Estimates for ideal, clean interfaces

## rhombohedral lanthanum aluminate (10-14) covered by cubic boron arsenide (110)
ML-estimated r2SCAN+rVV10 results
work of separation: 1.27 J/m²

## cubic yttrium phosphide (100) covered by cubic yttrium antimonide (100)
ML-estimated r2SCAN+rVV10 results
work of separation: 0.7 J/m²

## B2 VTc (111) covered by B2 TiRe (110)
ML-estimated r2SCAN+rVV10 results
work of separation: 5.02 J/m²

## P42/mnm MoO2(101) on P-3m1 MgI2(0001)
ML-estimated r2SCAN+rVV10 results
remark: this method failed a lab check: work of separation
work of separation: 0.31 J/m²

## rhombohedral KTbS2 (0001) covered by hexagonal zirconium (10-10)
ML-estimated r2SCAN+rVV10 results
remark: this method failed a lab check: work of separation
work of separation: 0.36 J/m²

## cubic MgPd (111) covered by L10 NbIr (110)
ML-estimated r2SCAN+rVV10 results
work of separation: 3.32 J/m²

## fcc nickel (111) covered by γ′-Cu3Al (001)
ML-estimated r2SCAN+rVV10 results
work of separation: 4.06 J/m²

## orthorhombic bismuth trifluoride (010) covered by hexagonal AuSn (10-11)
ML-estimated r2SCAN+rVV10 results
remark: this method failed a lab check: work of separation
work of separation: 0.45 J/m²

## rhombohedral barium hexafluoronickelate(IV) (11-20) covered by trigonal bismuth phosphate (10-10)
ML-estimated r2SCAN+rVV10 results
work of separation: 0.27 J/m²

## Fm-3m PtIn2(111) on Fd-3m ZrMo2(100)
ML-estimated r2SCAN+rVV10 results
work of separation: 3.14 J/m²

## Al3Sc(111) on TiO2-ended BaTiO3(001) (cubic perovskite structure)
ML-estimated r2SCAN+rVV10 results
remark: this method failed a lab check: a work of adhesion's change between two substrates
work of separation: 1.81 J/m²

## hexagonal zirconium (10-10) covered by fcc gold (111)
ML-estimated r2SCAN+rVV10 results
work of separation: 3.8 J/m²

## Fm-3m YSb(100) on Fm-3m PbS(100)
ML-estimated r2SCAN+rVV10 results
remark: this method failed a lab check: work of separation
work of separation: 1.21 J/m²

## cubic cesium auride (110) covered by cubic lanthanum hafnate (110)
ML-estimated r2SCAN+rVV10 results
work of separation: 0.55 J/m²

## film of bismuth (0001) on niobium carbide (110) (rock salt structure)
ML-estimated r2SCAN+rVV10 results
remark: this method has passed no lab check, and failed one on pairs that react
work of separation: 1.24 J/m²

## I4/mmm ZrAl3(001) on P63/mmc Hf(0001)
ML-estimated r2SCAN+rVV10 results
work of separation: 4.02 J/m²